Estimates, from a fitted model

ML-estimated Debye temperature [K]
InV₆Pb₆ | 245
ZrSe0.9O1.1 | 375
MgNiSi₃ | 483
HoAlPd₄ (P6/mmm) | 295
BaGeS2 | 224
Co₂.₇Ni₀.₃Sn₂S₂ | 346
MgB₂Te₃Se | 216
CaCu₄V | 319
Ta₃Sb₇ | 305
Ta₃Pd (Pm-3n) | 269
Y0.01Mg2.99Bi0.4Sb1.6 | 210
LuCuAs₁.₉Sb₀.₁ | 230
Pd0.08Cu0.92 | 332
CErPt | 277
AlCoPt₂ | 322
N₂ClO₃ | 195
Mg₂Re | 312
Co₁.₅Ni₀.₅Zn₁₁ | 350
CeAl₂Ge₂ | 295
LuAg₄Te | 173
diphosphorus trisulfide | 226
K₂ZrPr₀.₂₅B₁.₇₅O₆ | 430
Cr0.41Ru0.59 | 431
LuCuP₂ | 303